These calculated values have been blurred a little, so none is exact

w-AlN, S occupying one N site as a nearest neighbour of the N_i defect by approximate HSE06 (remark: the host may rearrange around S_N–N_i(-2)) → thermodynamic charge transition level (0/-2) from the valence band 4.64 eV
baddeleyite-type HfO2, substitutional Ba on the Hf sublattice by approximate HSE06 (remark: the host may rearrange around Ba_Hf(0)) → transition level above valence band (0/-2) 1.17 eV
sapphire (Al2O3), C replacing an Al atom paired with Si in place of one Al atom by approximate HSE06 → transition level above valence band (+1/0) 5.15 eV
anatase (TiO2), Mg at a site normally held by Ti paired with one Y atom in place of a host Ti atom at nearest-neighbour distance by approximate HSE06 → transition level above valence band (-1/-3) 1.85 eV
HfSiO4 in I41/amd, V_O defect paired with a vacancy on the O sublattice at nearest-neighbour distance by approximate HSE06 → transition level above valence band (0/-2) 6.34 eV
rhombohedral LaAlO3 in R-3c, strontium at a lanthanum site by approximate HSE06 → +1/0 thermodynamic level (from VBM) 0.31 eV
4H-SiC, first-neighbour pair formed by the B_C substitutional defect and Be occupying one Si site by approximate HSE06 (remark: B_C–Be_Si can rearrange into a lower defect) → -2/-3 charge-state transition energy above the VBM 2.9 eV
zinc-blende SiGe in F-43m, interstitial O adjacent to the P_Ge substitutional defect, an ordered alloy by approximate HSE06 → +1/-1 thermodynamic level (from VBM) 1.05 eV
cuprite Cu2O, H interstitial next to the Cl_O substitutional defect by approximate HSE06 → ε(+2/+1) referenced to the valence band edge -0.09 eV
wurtzite GaN in P63mc, nearest-neighbor pair of a Mn_Ga substitution and B in place of one Ga atom by approximate HSE06 → transition level above valence band (+2/+1) 0.41 eV
quartz-type GeO2, N_O substitution by approximate HSE06 → transition level above valence band (+1/0) 1.67 eV
low quartz (SiO2), O monovacancy and substitutional C on the O site on neighbouring sites by approximate HSE06 (remark: C_O–v_O(+2) has rearranged away from the named sites; the host may rearrange around C_O–v_O(+2); a lower state of C_O–v_O(+2) may be missing; C_O–v_O(+2) may not be converged; C_O–v_O(+1) has rearranged away from the named sites) → location of ε(+2/+1) above the valence band edge 1.21 eV
HfZrO4 in Pc, Al substituting for Hf paired with a Ti atom occupying a Hf site, an ordered alloy by approximate HSE06 (remark: Al_Hf–Ti_Hf can rearrange into a lower defect) → -2/-3 ionization level above the VBM 5.48 eV
bixbyite In2O3 in Ia-3, single Zr atom replacing In and the N-on-O substitution on neighbouring sites by approximate HSE06 (remark: N_O–Zr_In(+5) may not be converged; N_O–Zr_In(+3) has rearranged away from the named sites) → +5/+3 level, VBM-referenced 1.5 eV